Approximate values from a learned model for possibly hypothetical materials (not calculations):

At the ML-HSE06 on a learned potential's paths level, Cd_i diffusion in CdF2 (#141) (ion charge: 2, path: the easiest) shows a barrier height for migration of 0.4 eV. According to ML-r2SCAN on a learned potential's paths, C vacancy migration in CNbO4 (#122) (ion charge: 2, path: the easiest) has a barrier height for migration of 2.2 eV. According to ML-r2SCAN on a learned potential's paths, N vacancy migration in Mg3ScN3 (#174) (ion charge: 2, path: the easiest) has a barrier height for migration of 1.8 eV. According to ML-r2SCAN on a learned potential's paths, Cl vacancy migration in NaLi3V2Cl2O4 (#2) (ion charge: 3, path: the easiest) has a barrier height for migration of 1.0 eV. According to ML-HSE06 on a learned potential's paths, Mg migration by the vacancy mechanism in MgSi4O9 (P-6c2) (charge: 2, path: the easiest) has a barrier height for migration of 1.7 eV. At the ML-r2SCAN on a learned potential's paths level, N vacancy migration in Li5N6 (#193) (path: the easiest) shows a barrier height for migration of 1.4 eV. According to ML-HSE06 on a learned potential's paths, N_i diffusion in ScBiN2 (#26) (path: the easiest) has a barrier height for migration of 1.2 eV. According to ML-r2SCAN on a learned potential's paths, Mg_i diffusion in La9Mg3Co2 (#164) (path: the easiest) has a barrier height for migration of 0.3 eV. At the ML-HSE06 on a learned potential's paths level, O vacancy migration in Rb2UO4 (#139) (ion charge: -2, path: the easiest) shows a barrier height for migration of 0.6 eV. At the ML-HSE06 on a learned potential's paths level, O migration by the vacancy mechanism in CdO (P63mc) (charge: -2, path: the easiest) shows a barrier height for migration of 1.1 eV. At the ML-r2SCAN on a learned potential's paths level, Cr migration by the vacancy mechanism in Cr3Co (Pm-3n) (path: the easiest) shows a barrier height for migration of 1.0 eV. According to ML-HSE06 on a learned potential's paths, O migration by the vacancy mechanism in GaInO3 (Pna21) (charge: -2, path: the easiest) has a barrier height for migration of 0.8 eV.